formula; space group; functional; cohesive energy [eV/atom]
CuIr5Ti6; Cmmm; ML-r2SCAN meta-GGA; 6.45
Ag2MnMg2GeO8; P-1; ML-r2SCAN+rVV10; 4.65
Cu5FSe6; Fmm2; ML-r2SCAN meta-GGA; 3.26
NiTe3As6Ru2; Pnnm; ML-r2SCAN meta-GGA; 3.67
Be3PdN2O2; P1; ML-r2SCAN+rVV10; 5.48
Ca2ZnTaO6; P21/c; ML-r2SCAN meta-GGA; 5.77
C2H6CoO6; P21/c; ML-r2SCAN meta-GGA; 4.40
Cu2Zn6Al; C2/m; ML-r2SCAN meta-GGA; 2.26
In3Ga2Zn; P4/mmm; ML-r2SCAN meta-GGA; 2.28
PdMg2CaSi; I-4m2; ML-r2SCAN meta-GGA; 3.28
Hf9Ag3Mo3Au; Pmmm; ML-r2SCAN meta-GGA; 5.54
Y3NBr6; P-1; ML-r2SCAN meta-GGA; 4.64
Ga4MgO7; C2/c; ML-r2SCAN meta-GGA; 4.93
UTl2Zn3Te6; C2/m; ML-r2SCAN meta-GGA; 2.91
Ge5Au6; Cmmm; ML-r2SCAN meta-GGA; 3.51
ScCuBaTe3; Pnnm; ML-r2SCAN+rVV10; 4.38